Estimates for ideal, clean interfaces

CuAl2 (110) [I4/mcm]/CuBS2 (103) [I-42d] junction by ML-r2SCAN+rVV10 (remark: this method failed a lab check: work of separation) → ideal work of separation (W_sep) 1.2 J/m²
K3OI (100) [Pm-3m]/TmOI (001) [P4/nmm] junction by ML-r2SCAN+rVV10 → ideal work of separation (W_sep) 0.5 J/m²
HfSiS (001) [P4/nmm]/AlF3 (01-12) [R-3c] junction by ML-r2SCAN+rVV10 (remark: this method failed a lab check: work of separation) → ideal work of separation (W_sep) 0.5 J/m²
NbIr3 (111) [Pm-3m]/ThOS (001) [P4/nmm] junction by ML-r2SCAN+rVV10 (remark: this method failed a lab check: work of separation) → ideal work of separation (W_sep) 2 J/m²
K2SiF6 (111) [Fm-3m]/CaPtF6 (01-12) [R-3] junction by ML-r2SCAN+rVV10 → ideal work of separation (W_sep) 0.3 J/m²
Ti2C (110) [Fd-3m]/Te (10-10) [P3121] junction by ML-r2SCAN+rVV10 (remark: this method failed a lab check: work of separation) → ideal work of separation (W_sep) 3.7 J/m²
Pm-3m ThRh3(100) on P63/mmc Mg(0001) by ML-r2SCAN+rVV10 → ideal work of separation (W_sep) 4 J/m²
Pt2Si (112) [I4/mmm]/Cr3C2 (001) [Pnma] junction by ML-r2SCAN+rVV10 → ideal work of separation (W_sep) 3.8 J/m²
Ti (0001) on top of Li3PO4 (110) by ML-r2SCAN+rVV10 (remark: this method failed a lab check: a work of adhesion's change between two substrates) → separation work 1 J/m²
Cu (111) on top of Ta2Si (101) by ML-r2SCAN+rVV10 (remark: this method has passed no lab check, and failed one on pairs that react) → separation work 3.5 J/m²
HoTl (110) [Pm-3m]/Ga2O3 (01-12) [R-3c] junction by ML-r2SCAN+rVV10 (remark: this method failed a lab check: work of separation) → ideal work of separation (W_sep) 2.2 J/m²
FeRh (110) [Pm-3m]/La10Si8O3 (10-10) [P6/mmm] junction by ML-r2SCAN+rVV10 → ideal work of separation (W_sep) 2.5 J/m²